formula & functional & remark & result \\
\hline
a-Nd$_{0.6}$Y$_{0.4}$O$_{1.5}$/GaN insulator-semiconductor interface & ML-r2SCAN with hybrid band edges & a learned potential made the glass; this method failed a lab check; 4f levels left out & conduction band offset (CBO, Nd$_{0.6}$Y$_{0.4}$O$_{1.5}$ relative to GaN) 1.4 eV \\
amorphous Lu0.6Si0.4O1.7 on monolayer WSe2 & ML-r2SCAN with hybrid band edges & a learned potential made the glass; this method failed a lab check & conduction band offset (CBO, Lu$_{0.6}$Si$_{0.4}$O$_{1.7}$ relative to WSe$_2$) 2.1 eV \\